Machine-learning estimates, not calculations

[ML-HSE06] monoclinic HfO2 in P21/c, As on Hf's site next to Si on O's site (remark: shallow levels aren't counted): charge-state transition level (5+/3+) referenced to the VBM = 2.12 eV
[estimated HSE06] 4H-carborundum, chlorine-gold pair (Cl(C)–Au(C)) (remark: shallow levels aren't counted): charge-state transition level (1+/0) referenced to the VBM = 1.81 eV